Estimated by a model fitted to DFT

Crystal	Functional	Remark	Ideal work of separation [J m-2]
ScNiSb(110) (F-43m) deposited on CdGeAs2(101) (I-42d)	ML-predicted r²SCAN+rVV10	-	1.28
Sb(01-15) (R-3m) deposited on Au(110) (Fm-3m)	ML-predicted r²SCAN+rVV10	-	1.35
CuAlO2(10-10) (P6_3/mmc) deposited on MgAl2O4(100) (Fd-3m)	ML-predicted r²SCAN+rVV10	-	1.63
TiTc(111) (Pm-3m) deposited on IrO2(110) (P4_2/mnm)	ML-predicted r²SCAN+rVV10	-	4.79
KF(100) (Fm-3m) deposited on HfO2(110) (Pca2_1)	ML-predicted r²SCAN+rVV10	-	1.24
MoO2(001) (P4_2/mnm) deposited on SrCaSn(100) (Pnma)	ML-predicted r²SCAN+rVV10	this method failed a lab check: work of separation	1.74
Cmcm BaPd(010) on P4/nmm PbClF(001)	ML-predicted r²SCAN+rVV10	this method failed a lab check: work of separation	0.42
film of La(111) on SnO(001)	ML-predicted r²SCAN+rVV10	this method failed a lab check: a work of adhesion's change between two substrates	0.95